None of the values below was calculated or measured; each is a machine-learned estimate of what the named method would yield. Some random noise has been added.

Based on ML-DFT-r2SCAN, the dopant segregation energy for one nickel atom in an interstitial position at the interface that silicon (110) forms with V3Ge (remark: an idealized interface) is estimated at -1.5 eV.
For a system consisting of a single indium atom replacing Si at the interface of palladium on SiGe (110) (remark: an idealized interface), the ML-DFT-r2SCAN energy of segregation (dopant at the optimal interface site minus dopant in the semiconductor) is -0.98 eV.
For a single nickel interstitial at the interface between NiGa (CsCl type) and silicon (111) (remark: an idealized interface), the ML-DFT-r2SCAN segregation energy (best interface site versus semiconductor bulk, negative values favour pile-up) is -1.24 eV.
In this work, the interface segregation energy (referenced to the dopant inside the semiconductor, negative if the best interface site attracts it) for manganese at an interstitial site located at the SiGe (110)/lanthanum disilicide boundary (remark: an idealized interface) at the ML-DFT-r2SCAN level is about -1.6 eV.
Note on arsenic substituting for Si located at the silicon (100)/tantalum trialuminide boundary (remark: an idealized interface): bulk-to-interface transfer energy (dopant energy at the best interface site minus that in the semiconductor) with ML-DFT-r2SCAN is -0.5 eV.
For the dopant segregation energy (best interface site relative to the semiconductor interior, negative if the interface is preferred) of an interstitial zirconium atom located at the silicon (100)/lithium (bcc) boundary (remark: an idealized interface), ML-DFT-r2SCAN yields about -0.7 eV.
Checked the ML-DFT-r2SCAN segregation energy (best interface site versus semiconductor bulk, negative values favour pile-up) for a substitutional beryllium atom at an interface site in the ditantalum silicide/silicon (100) stack (remark: an idealized interface) and got -2.4 eV.
The segregation energy (final minus initial energy as the dopant leaves the semiconductor interior for the best interface site) obtained with ML-DFT-r2SCAN for gold at an interstitial site at the silicon (110) face beneath a layer of TaV2 (remark: an idealized interface) is about -3.38 eV.
The segregation energy (minimum dopant energy over interface sites minus its energy within the semiconductor) for an interstitial vanadium atom at the interface between strontium monosilicide and SiGe (110) (remark: an idealized interface), according to ML-DFT-r2SCAN, is -1.24 eV.
ML-DFT-r2SCAN | interstitial zirconium located at the silicon (100)/Cu2As boundary (remark: an idealized interface) | dopant segregation energy | -2.25 eV
Using ML-DFT-r2SCAN, we find that the interface segregation energy (lowest-energy interface site minus semiconductor bulk site) for an extra nitrogen atom between lattice sites sitting between the ZrMo2 film and the SiGe (100) surface (remark: an idealized interface) is -3.2 eV.
Within the ML-DFT-r2SCAN approximation, the best-site segregation energy for carbon occupying one Si site where lanthanum meets silicon (110) (remark: an idealized interface) takes the value -1.1 eV.
